Estimated by a model fitted to DFT

Q: What does surrogate HSE06 give for Ag on Si's site next to P on Si's site in alpha-quartz SiO2 (space group P3221) (remark: shallow levels aren't counted)?
A: The E(1+/0) - E_VBM is 0.96 eV.

Task: estimate the surrogate HSE06 result for a defect pair of substitutional Ca on the Si site and substitutional S on the C site in 4H-silicon carbide (remark: shallow levels aren't counted).
Answer: E(2+/1+) - E_VBM 0.21 eV

Q: What does ML-HSE06 give for a defect pair of Sn on a lattice site and a vanadium interstitial defect in diamond cubic silicon (remark: shallow levels aren't counted)?
A: The E(2+/1+) - E_VBM is 0.4 eV.

Q: What does surrogate HSE06 give for a defect pair of substitutional Ti on the Hf site and a Cu interstitial defect in monoclinic hafnia (space group P2₁/c, monoclinic) (remark: shallow levels aren't counted)?
A: The E(2-/3-) - E_VBM is 5.66 eV.

Q: What does ML-HSE06 give for a defect pair of substitutional Lu on the Ge site and a Co interstitial defect in alpha-quartz germania (remark: shallow levels aren't counted)?
A: The E(1+/0) - E_VBM is 3.1 eV.

Task: estimate the ML-predicted HSE06 result for a defect pair of substitutional Si on the O site and a H interstitial defect in corundum (aluminum oxide) (remark: shallow levels aren't counted).
Answer: E(0/1-) - E_VBM 3.92 eV

Task: estimate the ML-estimated HSE06 result for a defect pair of a Na interstitial defect and a vanadium interstitial defect in h-boron nitride (remark: shallow levels aren't counted).
Answer: E(1+/0) - E_VBM 3.63 eV

Task: estimate the ML-estimated HSE06 result for a defect pair of substitutional Sc on the Zr site and a Be interstitial defect in monoclinic zirconium dioxide (space group P2₁/c, monoclinic) (remark: shallow levels aren't counted).
Answer: E(2+/1+) - E_VBM 0.17 eV

Task: estimate the estimated HSE06 result for a defect pair of substitutional Mo on the Ga site and substitutional Si on the Ga site in monoclinic gallium(III) oxide (remark: shallow levels aren't counted).
Answer: E(3+/2+) - E_VBM 1.78 eV

Task: estimate the estimated HSE06 result for As on In's site next to interstitial Na in zinc-blende InP (space group F-43m) (remark: shallow levels aren't counted).
Answer: E(2+/1+) - E_VBM 0.33 eV

Q: What does ML-estimated HSE06 give for a defect pair of substitutional Al on the Zr site and substitutional As on the Zr site in ordered Hf₀.₅Zr₀.₅O₂ (space group Pc, monoclinic) (ordered alloy) (remark: shallow levels aren't counted)?
A: The E(2-/4-) - E_VBM is 4.83 eV.

Task: estimate the ML-HSE06 result for a defect pair of substitutional Nb on the Ti site and substitutional P on the O site in anatase titania (space group I4₁/amd, tetragonal) (remark: shallow levels aren't counted).
Answer: E(8+/6+) - E_VBM 1.7 eV

Q: What does ML-predicted HSE06 give for a defect pair of substitutional Ge on the Si site and antisite N on the O sublattice in sinoite (disilicon dinitride oxide) (remark: shallow levels aren't counted)?
A: The E(1+/0) - E_VBM is 0.24 eV.

Q: What does surrogate HSE06 give for a defect pair of substitutional As on the Al site and a H interstitial defect in wurtzite aluminum nitride (remark: shallow levels aren't counted)?
A: The E(1-/3-) - E_VBM is 5.48 eV.

Q: What does estimated HSE06 give for a defect pair of substitutional F on the O site and substitutional Na on the Si site in zircon (ZrSiO₄) (remark: shallow levels aren't counted)?
A: The E(2+/1+) - E_VBM is 0.7 eV.

Task: estimate the ML-HSE06 result for a defect pair of substitutional Ti on the Y site and a vanadium interstitial defect in bixbyite yttria (remark: shallow levels aren't counted).
Answer: E(0/1-) - E_VBM 5.01 eV

Task: estimate the surrogate HSE06 result for a defect pair of substitutional Te on the As site and a Co interstitial defect in zinc-blende gallium(III) arsenide (remark: shallow levels aren't counted).
Answer: E(2+/0) - E_VBM 1.28 eV

Q: What does estimated HSE06 give for a defect pair of substitutional Hf on the In site and substitutional Si on the O site in IGZO (InGaZnO₄) (space group P2/m, monoclinic) (ordered alloy) (remark: shallow levels aren't counted)?
A: The E(7+/5+) - E_VBM is 0.87 eV.

Task: estimate the ML-estimated HSE06 result for Cu on Ga's site next to Te on N's site in wurtzite GaN (space group P63mc) (remark: shallow levels aren't counted).
Answer: E(2+/1+) - E_VBM 0.34 eV